Estimated by a model fitted to DFT

hexagonal S2W (space group P63/mmc), Hf(i) migration, bulk 2H, 1+ charge state
functional: estimated DFT-r2SCAN
migration barrier: 1.76 eV

tetragonal O2Zr (space group P42/nmc), Au(i) migration, tetragonal, 3+ charge state
functional: estimated DFT-HSE06
migration barrier: 2.07 eV

cubic O3Sc2 (space group Ia-3), Ta(i) migration, bixbyite, neutral charge state
functional: surrogate DFT-r2SCAN
migration barrier: 2.05 eV

SiC (space group P63mc), Cr migration by the vacancy mechanism, 4H, on Si's site, paired with a vacancy of Si, charge -2
functional: ML-predicted DFT-r2SCAN
migration barrier: 3.76 eV

MgO, Cl(i) migration, 1+ charge state
functional: surrogate DFT-r2SCAN
migration barrier: 1.39 eV

cubic C (space group Fd-3m), vacancy-assisted diffusion of substitutional sulfur on carbon sites, diamond-cubic, 1- charge state
functional: ML-estimated DFT-r2SCAN
migration barrier: 7.25 eV

rhombohedral Al2O3 (space group R-3c), Sn(i) migration, corundum, 2+ charge state
functional: ML-estimated DFT-r2SCAN
migration barrier: 2.6 eV

orthorhombic N2OSi2 (space group Cmc21), Zn(i) migration, orthorhombic, 1+ charge state
functional: estimated DFT-HSE06
migration barrier: 0.45 eV

Ge (space group Fd-3m), Co migration by the vacancy mechanism, diamond-cubic, on Ge's site, paired with a vacancy of Ge, charge +1
functional: ML-DFT-r2SCAN
migration barrier: 1.16 eV

hexagonal Se2W (space group P63/mmc), P(i) migration, bulk 2H, 1- charge state
functional: ML-DFT-r2SCAN
migration barrier: 1.12 eV

Si, W(i) migration, neutral charge state
functional: ML-predicted DFT-r2SCAN
migration barrier: 1.91 eV

cubic In2O3 (space group Ia-3), N(i) migration, bixbyite, 3- charge state
functional: ML-DFT-r2SCAN
migration barrier: 2.09 eV

TiO2 (space group P42/mnm), As migration by the interstitial mechanism, rutile, charge +3
functional: ML-DFT-HSE06
migration barrier: 1.21 eV

GaSb, Ti(i) migration, 2+ charge state
functional: surrogate DFT-HSE06
migration barrier: 1.28 eV

cubic Cu2O (space group Pn-3m), P(i) migration, cuprite, 1- charge state
functional: ML-DFT-r2SCAN
migration barrier: 0.75 eV

SeZn, Hf(i) migration, 2+ charge state
functional: ML-predicted DFT-r2SCAN
migration barrier: 1.26 eV